Machine-learning estimates, not calculations

{"compound": "hexagonal BN", "system": "vanadium at an interstitial site complexed with a Re-on-B substitution", "method": "estimated DFT-HSE06", "remark": "shallow levels aren't counted", "ε(2+/+) − Ev [eV]": 1.59}